Estimated by a model fitted to DFT

- monoclinic HfO2 (P21/c), Li on the Hf site paired with a Sn_Hf substitution: estimated HSE06 fixed-charge binding energy (q = +1) 0.2 eV